Learned estimates of DFT results for possibly hypothetical materials:

With ML-r²SCAN, we obtain for the Mn–Ni exchange defect in monoclinic Ni2Mn8Au in C2/m (charge: 0) a ΔE for site exchange of a nearby atom pair of 0.27 eV.
With ML-r²SCAN, we obtain for a (110)-oriented monoclinic La10Zn2Sb12Pd3Pt3 surface in P2/m an E_vac − EF of 3.83 eV.
With ML-r2SCAN with HSE06's shift, we obtain for amorphous Ni74Zr22Ta4 oxynitride with 7% N (remark: a learned potential made the glass; this method failed a lab check) an estimated Tauc band gap of 3.90 eV.
Calculations on monoclinic AgGeSbS3 in P2_1/c with ML-r²SCAN yield a total (electronic + ionic) dielectric constant of 17.5.
Calculations on trigonal LaFeMoO6 in P312 with ML-r²SCAN yield a hole eff. mass of 4.2 m_0.
Calculations on a hexagonal Ti (10-10) contact to cubic RbF (100) with ML-r2SCAN+rVV10 with HSE06 band edges (remark: this method failed a lab check) yield an n-type barrier height of 0.56 eV.
With ML-r2SCAN+rVV10, we obtain for the hexagonal MoTe2 (0001)/hexagonal Ti2AlC (0001) interface (remark: this method failed a lab check) a work of separation of 1.91 J m-2.
Calculations on orthorhombic Y6V11Bi3O30 in Pmn2_1 with ML-r²SCAN yield a total (electronic + ionic) dielectric constant of 26.5.
Calculations on In4SnS7 in Pmn21 with ML-HSE06 yield an estimated band gap of 2.69 eV.
Calculations on monoclinic CH7CuN9 in C2/c with ML-r2SCAN+rVV10 yield an estimated band gap of 1.34 eV.
Calculations on interstitial B in LaTa3O9 in Pnma (in the growth that favours it most) with ML-r2SCAN with HSE06 band edges (remark: further charges may be stable) yield a formation energy for EF in the middle of the band gap of -2.58 eV.
With an ML model of a dielectric-dependent hybrid+SOC, we obtain for the β-Al0.75In0.5Ga0.75O3/β-AlInxGa1−xO3 (x = 0.5) heterojunction on β-Al0.5Ga1.5O3(010) (remark: this method failed a lab check) a ΔEc (β-AlIn0.5Ga0.5O3 relative to β-Al0.75In0.5Ga0.75O3) of 0.08 eV.
With ML-r2SCAN+rVV10, we obtain for monoclinic USnSe4 in C2/m an estimated band gap of 0.00 eV.
With ML-HSE06+SOC, we obtain for AlSb/Ge on InP(001) (remark: this method failed a lab check) a ΔEv (AlSb relative to Ge) of -0.31 eV.
With an ML model of a learned potential, we obtain for a-S-Ge-Si (30 at.% Ge and 10 at.% Si, balance S) a ρ of 2.71 g/cm3.
With ML-r²SCAN, we obtain for orthorhombic Sr24ZrGe7O40 in Imm2 a bulk modulus B of 93 GPa.